Surrogate-model predictions

the NaBr (100)/MgGeAs2 (110) interface was studied in ML-estimated r2SCAN+rVV10, where its work of interfacial separation equals 0.29 J m⁻².
the Mo3Ge (100)/HoHg (100) interface was studied in ML-estimated r2SCAN+rVV10, where its work of interfacial separation equals 3.36 J m⁻².